Estimates for ideal, clean interfaces

surrogate r2SCAN+rVV10 predicts that tetragonal LiOH (001) on tetragonal BaWO₄ (001) has a work of interfacial separation of 0.3 J m-2. surrogate r2SCAN+rVV10 predicts that C40 NbGe₂ (101̄0) on tetragonal Ta₂Si (101) has a work of interfacial separation of 3.6 J m-2. surrogate r2SCAN+rVV10 gives P42/mnm MnF2(100) on C2/c SrAl4O7(110) a work of interfacial separation of 1.2 J m-2. surrogate r2SCAN+rVV10 predicts that R3m ZrCl2(0001) on Pm-3m RbCaF3(110) has a work of interfacial separation of 0.2 J m-2.